Calculated results with some random noise added

{"compound": "ferroelectric orthorhombic HfO2", "system": "Ta_Hf substitutional defect directly beside substitutional Zr on the Hf site", "method": "approximate HSE06", "neutral complex dissociation energy [eV]": -0.12}
{"compound": "Si-I", "system": "Bi on Si's site next to Zn on Si's site", "method": "approximate HSE06", "0/-1 level relative to the VBM [eV]": 0.67}
{"compound": "alpha-quartz SiO2", "space_group": "P3221", "system": "As at a Si site paired with a vacancy on the O site", "method": "approximate HSE06", "neutral-state association energy [eV]": 2.24}
{"compound": "monoclinic ZrO2", "space_group": "P21/c", "system": "Sc on the Zr site paired with a V_O vacancy", "method": "approximate HSE06", "binding energy of the pair in charge state +2 [eV]": 0.25}
{"compound": "sapphire (Al2O3)", "system": "first-neighbour pair formed by substitutional Si on the Al site and Ti on the Al sublattice", "method": "approximate HSE06", "pair binding energy (Si_Al(-1) + Ti_Al(-1) → Si_Al–Ti_Al(-2)) [eV]": 0.1}
{"compound": "zinc-blende SiGe", "system": "complex of substitutional gallium on the silicon sublattice and a Ga_Si substitution, an ordered alloy", "method": "approximate HSE06", "fixed-charge binding energy (q = -2) [eV]": -0.37}
{"compound": "β-Ga2O3", "space_group": "C2/m", "system": "O monovacancy with Zn on the Ga sublattice as its nearest neighbour", "method": "approximate HSE06", "binding energy at E_F = the host's own trapped hole's level [eV]": -0.14}
{"compound": "bulk hexagonal BN", "system": "Al on B's site next to C on B's site", "method": "approximate HSE06", "stabilization energy of the pair in Al_B(0) + C_B(0) → Al_B–C_B(0) [eV]": 0.31}